Surrogate-model predictions

Within surrogate HSE06, the Cd_Hf-F_i pair in polar orthorhombic HfO2 (remark: shallow levels aren't counted) is found to have a transition level above valence band (0/-1) of 1 eV.